Estimated by a model fitted to DFT

Q: What does ML-estimated r2SCAN+rVV10 give for rock-salt InTe (100) on top of hexagonal MoTe2 (0001) (remark: this method failed a lab check: work of separation)?
A: The W_sep is 0.34 J/m^2.

Q: What does ML-estimated r2SCAN+rVV10 give for bcc Na (110) on top of B20 PdGa (100)?
A: The W_sep is 1.4 J/m^2.

Q: What does ML-estimated r2SCAN+rVV10 give for rhombohedral B (01-12) on top of tetragonal HfO2 (001)?
A: The W_sep is 2.97 J/m^2.

Task: estimate the ML-estimated r2SCAN+rVV10 result for hexagonal Zn (0001) on top of marcasite-type CuSe2 (001).
Answer: W_sep 0.96 J/m^2